- AgRu5S8 [F-43m]: ML-DFT-r2SCAN bare conduction-electron plasma energy E$_{p}$ 1.54 eV
- Sr2RuCu [Amm2]: ML-DFT-r2SCAN bare conduction-electron plasma energy E$_{p}$ 3.11 eV
- NbPd6Cu5 [Cmmm]: ML-DFT-r2SCAN bare conduction-electron plasma energy E$_{p}$ 3.95 eV
- Ba$_{2}$V$_{3}$Sb [Fmmm, orthorhombic]: ML-DFT-r2SCAN bare conduction-electron plasma energy E$_{p}$ 1.79 eV
- MgW$_{3}$Mo$_{4}$ [Pbam, orthorhombic]: ML-DFT-r2SCAN bare conduction-electron plasma energy E$_{p}$ 4.40 eV
- Pd$_{5}$YTe [P4/mmm, tetragonal]: ML-DFT-r2SCAN bare conduction-electron plasma energy E$_{p}$ 3.04 eV
- LaAl$_{5}$ [I4/mmm, tetragonal]: ML-DFT-r2SCAN bare conduction-electron plasma energy E$_{p}$ 4.94 eV
- Sr$_{2}$Pt$_{4}$Sn$_{3}$Mg [R3m, rhombohedral]: ML-DFT-r2SCAN bare conduction-electron plasma energy E$_{p}$ 4.54 eV
- scandium(II) iodide [F-43m, cubic]: ML-DFT-r2SCAN bare conduction-electron plasma energy E$_{p}$ 2.05 eV
- Pd$_{7}$Ga$_{3}$ [C2/m, monoclinic]: ML-DFT-r2SCAN bare conduction-electron plasma energy E$_{p}$ 3.88 eV
- FePt$_{6}$Au [P4/mmm, tetragonal]: ML-DFT-r2SCAN bare conduction-electron plasma energy E$_{p}$ 5.90 eV
- YPd5Al7 [Imm2]: ML-DFT-r2SCAN bare conduction-electron plasma energy E$_{p}$ 3.13 eV
- HfCuAl$_{2}$ [P4/mmm, tetragonal]: ML-DFT-r2SCAN bare conduction-electron plasma energy E$_{p}$ 5.17 eV
- Mg$_{2}$PdAu$_{4}$ [I4/mmm, tetragonal]: ML-DFT-r2SCAN bare conduction-electron plasma energy E$_{p}$ 4.55 eV
- FeNiTe$_{2}$ [P-4m2, tetragonal]: ML-r2SCAN+rVV10 bare conduction-electron plasma energy E$_{p}$ 2.67 eV
- Dy3Al6Zn4Ir2 [P4/mmm]: ML-DFT-r2SCAN bare conduction-electron plasma energy E$_{p}$ 3.78 eV
- Mg$_{3}$GaP$_{2}$Ru$_{3}$Pt$_{12}$ [P2$_{1}$/c, monoclinic]: ML-DFT-r2SCAN bare conduction-electron plasma energy E$_{p}$ 2.92 eV
- Mo$_{2}$NP [P6$_{3}$/mmc, hexagonal]: ML-DFT-r2SCAN bare conduction-electron plasma energy E$_{p}$ 4.74 eV
- YRhFe [P-62m, hexagonal]: ML-DFT-r2SCAN bare conduction-electron plasma energy E$_{p}$ 2.75 eV
- Y$_{4}$Sc$_{3}$ZnSbPt$_{3}$ [Fmmm, orthorhombic]: ML-DFT-r2SCAN bare conduction-electron plasma energy E$_{p}$ 2.19 eV
- Ta$_{3}$V$_{2}$Ag$_{2}$ [C2/m, monoclinic]: ML-DFT-r2SCAN bare conduction-electron plasma energy E$_{p}$ 3.58 eV
- NbIrTl$_{2}$ [P4/mmm, tetragonal]: ML-DFT-r2SCAN bare conduction-electron plasma energy E$_{p}$ 5.04 eV
- MgRh$_{2}$Al$_{3}$ [Cmcm, orthorhombic]: ML-DFT-r2SCAN bare conduction-electron plasma energy E$_{p}$ 5.32 eV
- Zn$_{2}$Al [P-3m1, trigonal]: ML-DFT-r2SCAN bare conduction-electron plasma energy E$_{p}$ 10.02 eV